Learned estimates of DFT results for known or invented materials:

At the ML-r2SCAN+rVV10 with HSE06 band edges level, PtCoO2(0001)/Bi2S3(100) (remark: this method failed a lab check) shows an n-type Schottky barrier of 0.20 eV.
According to ML-r2SCAN+rVV10 with HSE06 band edges, Cu2GeTe3(010)/Cu2GeS3(010) (remark: this method failed a lab check) has an n-type Schottky barrier of 0.58 eV.
According to ML-r2SCAN+rVV10 with HSE06 band edges, Mo5Si3(110)/Ca3PN(100) (remark: this method failed a lab check) has an n-type Schottky barrier of 1.03 eV.
At the ML-r2SCAN+rVV10 with HSE06 band edges level, TiC(100)/CaZrO3(010) (remark: this method failed a lab check) shows an n-type Schottky barrier of 2.42 eV.
At the ML-r2SCAN+rVV10 with HSE06 band edges level, I4/mcm Hf2Si(101) on R-3m B6P(10-11) (remark: this method failed a lab check) shows an n-type Schottky barrier of 1.23 eV.
At the ML-r2SCAN+rVV10 with HSE06 band edges level, Sc3InN(100)/BaZrN2(001) (remark: this method failed a lab check) shows an n-type Schottky barrier of -0.03 eV.
At the ML-r2SCAN+rVV10 with HSE06 band edges level, ZrTe5(010)/LaYO3(100) (remark: this method failed a lab check) shows an n-type Schottky barrier of 4.26 eV.
At the ML-r2SCAN+rVV10 with HSE06 band edges level, Na(100)/Ba2MgWO6(100) (remark: this method failed a lab check) shows an n-type Schottky barrier of 0.17 eV.
According to ML-r2SCAN+rVV10 with HSE06 band edges, YCo5(10-10)/Sm2O2S(01-11) (remark: this method failed a lab check; 4f levels left out) has an n-type Schottky barrier of 1.04 eV.
According to ML-r2SCAN+rVV10 with HSE06 band edges, Fd-3m MgCu2(100) on P21/c HfO2(10-1) (remark: this method failed a lab check) has an n-type Schottky barrier of 1.45 eV.
At the ML-r2SCAN+rVV10 with HSE06 band edges level, TaC(100)/HfO2(010) (Pbca), coincidence cell 3 (remark: this method failed a lab check) shows an n-type Schottky barrier of 1.54 eV.
At the ML-r2SCAN+rVV10 with HSE06 band edges level, ScS(100)/KSmS2(10-14) (remark: this method failed a lab check; 4f levels left out) shows an n-type Schottky barrier of 0.27 eV.
At the ML-r2SCAN+rVV10 with HSE06 band edges level, Ir(111)/Li2Te(111) (remark: this method failed a lab check) shows an n-type Schottky barrier of 1.11 eV.
According to ML-r2SCAN+rVV10 with HSE06 band edges, Re(10-11)/RbI(110), coincidence cell 3 (remark: this method failed a lab check) has an n-type Schottky barrier of 1.40 eV.
According to ML-r2SCAN+rVV10 with HSE06 band edges, Fm-3m Co(110) on I4/mmm Bi2O2Se(103) (remark: this method failed a lab check) has an n-type Schottky barrier of -0.41 eV.
According to ML-r2SCAN+rVV10 with HSE06 band edges, I41/amd Sn(101) on P-43m Cu3VS4(100) (remark: this method failed a lab check) has an n-type Schottky barrier of 0.80 eV.